Learned estimates of DFT results (not calculations):

ML-r2SCAN run on tetragonal Al₅InSi (P4/mmm, No. 123) finished: bulk resistivity at room temperature = 7.3 uOhm cm
ML-r2SCAN with HSE06 band edges run on tetragonal AgCuIn₂S₄ (I-42m, No. 121), Si_S center (remark: further charges may be stable) finished: transition level ε(0/+1) measured from the VBM = 0.39 eV
ML-r2SCAN run on Ba2Au3V5 (Ibam) finished: bulk resistivity at room temperature = 160 uOhm cm
ML-r2SCAN run on orthorhombic ZnIn₂As₂S (Cmc2₁, No. 36), temperature: 300 finished: r2SCAN-BTE orientationally averaged lattice thermal conductivity at 300 K in the isotopically pure limit = 10.7 W/m-K